Estimates for ideal, clean interfaces

| Compound | Method | Remark | Work of interfacial separation [J/m²] |
|---|---|---|---|
| orthorhombic SrSn(001)/hexagonal Ru(10-10) | ML-r²SCAN+rVV10 | - | 2.42 |
| P63/mmc Re(10-10) on P3121 GaPO4(10-12) | ML-r²SCAN+rVV10 | this method failed a lab check: work of separation | 1.91 |
| CsCl-type TiRe(100)/face-centered cubic Pb(100) | ML-r²SCAN+rVV10 | - | 2.69 |
| tetragonal NbAs(001)/trigonal Hf<sub>2</sub>N<sub>2</sub>S(01-11) | ML-r²SCAN+rVV10 | this method failed a lab check: work of separation | 2.51 |
| trigonal Ta<sub>2</sub>C(01-11)/tetragonal BaNb<sub>7</sub>O<sub>9</sub>(001) | ML-r²SCAN+rVV10 | - | 1.95 |
| hexagonal BaAgSb(0001)/palmierite-type Ba<sub>3</sub>P<sub>2</sub>O<sub>8</sub>(0001) | ML-r²SCAN+rVV10 | - | 0.65 |
| tetragonal Hf<sub>3</sub>Si<sub>2</sub>(111)/orthorhombic ScGe(001) | ML-r²SCAN+rVV10 | - | 2.83 |
| hexagonal perovskite Ba<sub>5</sub>Ta<sub>4</sub>O<sub>15</sub>(0001)/cubic MgAl<sub>2</sub>O<sub>4</sub>(111) | ML-r²SCAN+rVV10 | - | 2.37 |